Estimates for ideal, clean interfaces

Within estimated r2SCAN+rVV10, orthorhombic RuAs2 (010) covered by B2 LiTl (110) (remark: this method failed a lab check: work of separation) is found to have an ideal work of separation (W_sep) of 1.4 J/m2. Within estimated r2SCAN+rVV10, RuAl (110) in contact with LiAlO2 (100) (remark: this method failed a lab check: a work of adhesion's change between two substrates) is found to have a separation work of 0.63 J/m2. cubic Sr3SnO (100) covered by hexagonal close-packed Lu (0001) was studied in estimated r2SCAN+rVV10, where its ideal work of separation (W_sep) equals 1.68 J/m2. Within estimated r2SCAN+rVV10, orthorhombic Ba2ZnAs2 (110) covered by trigonal PtSe2 (0001) (remark: this method failed a lab check: work of separation) is found to have an ideal work of separation (W_sep) of 0.6 J/m2. Within estimated r2SCAN+rVV10, cubic CsPbF3 (110) covered by cubic Co2MnGa (110) (remark: this method failed a lab check: work of separation) is found to have an ideal work of separation (W_sep) of 0.93 J/m2. orthorhombic Ba5Sb4 (100) covered by cubic TaN (100) was studied in estimated r2SCAN+rVV10 (remark: this method failed a lab check: work of separation), where its ideal work of separation (W_sep) equals 1.18 J/m2. Within estimated r2SCAN+rVV10, α-GaGeTe (0001) covered by cubic Nb3Ge (111) (remark: this method failed a lab check: work of separation) is found to have an ideal work of separation (W_sep) of 1.82 J/m2. cubic BAs (111)B covered by hexagonal Be (0001) was studied in estimated r2SCAN+rVV10 (remark: this method failed a lab check: work of separation), where its ideal work of separation (W_sep) equals 1.76 J/m2. Within estimated r2SCAN+rVV10, t-ZrO2 (100) covered by rhombohedral KPrO2 (10-14) is found to have an ideal work of separation (W_sep) of 1.52 J/m2. Within estimated r2SCAN+rVV10, tetragonal Ba2SnO4 (001) covered by tetragonal CuAu (110) (remark: this method failed a lab check: work of separation) is found to have an ideal work of separation (W_sep) of 0.78 J/m2. cubic MgAl2O4 (100) covered by CuAu-type NbIr (110) was studied in estimated r2SCAN+rVV10 (remark: this method failed a lab check: work of separation), where its ideal work of separation (W_sep) equals 3.05 J/m2. orthorhombic Ba2ZnBi2 (010) covered by CrSi2-type NbGe2 (10-10) was studied in estimated r2SCAN+rVV10 (remark: this method failed a lab check: work of separation), where its ideal work of separation (W_sep) equals 1.15 J/m2. Fm-3m Cu(111) on Pnma ZrGe(010) was studied in estimated r2SCAN+rVV10, where its ideal work of separation (W_sep) equals 2.79 J/m2. Im-3m Li(111) on I4/mcm W5Si3(110) was studied in estimated r2SCAN+rVV10, where its ideal work of separation (W_sep) equals 2.45 J/m2. Within estimated r2SCAN+rVV10, tetragonal AgLaOS (001) covered by bct In (101) (remark: this method failed a lab check: work of separation) is found to have an ideal work of separation (W_sep) of 1.45 J/m2. Within estimated r2SCAN+rVV10, orthorhombic RuP2 (010) covered by hexagonal La (0001) (remark: this method failed a lab check: work of separation) is found to have an ideal work of separation (W_sep) of 2.78 J/m2. Within estimated r2SCAN+rVV10, rhombohedral RbDyO2 (0001) covered by trigonal Pr2O2Se (0001) is found to have an ideal work of separation (W_sep) of 0.22 J/m2. hexagonal Cr2AlC (0001) covered by tetragonal Nb5Si3 (110) was studied in estimated r2SCAN+rVV10, where its ideal work of separation (W_sep) equals 4.82 J/m2. Within estimated r2SCAN+rVV10, orthorhombic GeSe (100) covered by hexagonal Pt2Si3 (0001) (remark: this method failed a lab check: work of separation) is found to have an ideal work of separation (W_sep) of 1.12 J/m2. face-centered cubic Ac (111) covered by cubic Nb3Al2C (110) was studied in estimated r2SCAN+rVV10, where its ideal work of separation (W_sep) equals 2.39 J/m2. cubic ZnGa2O4 (100) covered by cubic RuAl (100) was studied in estimated r2SCAN+rVV10 (remark: this method failed a lab check: work of separation), where its ideal work of separation (W_sep) equals 3.1 J/m2. L12 ScRh3 (111) covered by hexagonal YCu5 (10-10) was studied in estimated r2SCAN+rVV10, where its ideal work of separation (W_sep) equals 3.52 J/m2. Within estimated r2SCAN+rVV10, tetragonal CuGaSe2 (110) covered by orthorhombic perovskite SrRuO3 (100) (remark: this method failed a lab check: work of separation) is found to have an ideal work of separation (W_sep) of 1.37 J/m2. cubic CsF (100) covered by rhombohedral PdCoO2 (01-12) was studied in estimated r2SCAN+rVV10 (remark: this method failed a lab check: work of separation), where its ideal work of separation (W_sep) equals 0.53 J/m2.